Estimates for ideal, clean interfaces

* Ccce AuSn4(010) on Fm-3m Al(100): estimated r2SCAN+rVV10 work of separation 1.42 J/m²
* orthorhombic LaYO3(110) on a cubic TiNiSn(110) substrate: estimated r2SCAN+rVV10 work of separation 1.61 J/m²
* cubic TbHg(110) on a cubic Pd16S7(110) substrate: estimated r2SCAN+rVV10 work of separation 3.15 J/m²
* C15 YNi2(111) on an orthorhombic Hf3AlN(001) substrate: estimated r2SCAN+rVV10 work of separation 3.01 J/m²
* cubic LuPd(100) on an orthorhombic GaO2H(100) substrate: estimated r2SCAN+rVV10 (remark: this method failed a lab check: work of separation) work of separation 2.3 J/m²
* CoAl(110) on NiSi(210) (MnP structure): estimated r2SCAN+rVV10 (remark: this method has passed no lab check, and failed one on pairs that react) work of separation 3.51 J/m²
* bcc Li(110) on an orthorhombic SrSnO3(001) substrate: estimated r2SCAN+rVV10 (remark: this method failed a lab check: work of separation) work of separation 2.8 J/m²
* rhombohedral Ni3Se2(01-12) on a tetragonal V8N(110) substrate: estimated r2SCAN+rVV10 work of separation 4.05 J/m²
* cubic MgPd(100) on a δ-NbN(100) substrate: estimated r2SCAN+rVV10 work of separation 2.45 J/m²
* orthorhombic NbB(111) on a rhombohedral PdCoO2(01-12) substrate: estimated r2SCAN+rVV10 work of separation 3.14 J/m²
* Pm-3n V3Ge(110) on P41212 SiO2(100): estimated r2SCAN+rVV10 (remark: this method failed a lab check: work of separation) work of separation 3.27 J/m²
* B2 TiRe(111) on a cubic Cs2TeCl6(111) substrate: estimated r2SCAN+rVV10 (remark: this method failed a lab check: work of separation) work of separation 1.34 J/m²
* bcc Na(110) on a bcc Mo(100) substrate: estimated r2SCAN+rVV10 work of separation 1.25 J/m²
* hexagonal Hf5Ge3(10-10) on a tetragonal Zr3Te(100) substrate: estimated r2SCAN+rVV10 work of separation 3.17 J/m²
* hexagonal Hf(0001) on a tetragonal ThOS(001) substrate: estimated r2SCAN+rVV10 (remark: this method failed a lab check: work of separation) work of separation 2.28 J/m²
* hexagonal InGaO3(10-12) on a monoclinic Ag2SiS3(001) substrate: estimated r2SCAN+rVV10 work of separation 0.52 J/m²